# Learned estimates of DFT results for possibly hypothetical materials

rhombohedral Ca3ScRh8 (space group #160); ML-DFT-r2SCAN; ε′(633 nm): -18.2
rhombohedral ordered Ba0.25Ca0.75Pt2 (space group #160); ML-DFT-r2SCAN; ε′(633 nm): -6.9
cubic Ba2F6AgSi (space group #225); ML-DFT-r2SCAN; ε′(633 nm): 0.9
tetragonal La2Mn2AsRh6 (space group #99); ML-DFT-r2SCAN; ε′(633 nm): -1.2
SrRhCu2 (space group Pmmn); ML-DFT-r2SCAN; ε′(633 nm): -1.1
triclinic Hf3Ti2Ga5Ag5Te2Rh3 (space group #1); ML-DFT-r2SCAN; ε′(633 nm): 5.3
orthorhombic Y2Au5Si3 (space group #36); ML-DFT-r2SCAN; ε′(633 nm): 4.5
Ta15Ti3Pd2N10 (space group Cmmm); ML-DFT-r2SCAN; ε′(633 nm): -2.4
monoclinic In4TiP2Se (space group #10); ML-DFT-r2SCAN; ε′(633 nm): 5.6
cubic TiPdZnAl (space group #216); ML-DFT-r2SCAN; ε′(633 nm): 0.4
tetragonal CaZr2NbAl3Pt (space group #129); ML-DFT-r2SCAN; ε′(633 nm): -0.2
Mg3NiAl4 (space group P4/mmm); ML-DFT-r2SCAN; ε′(633 nm): -20.5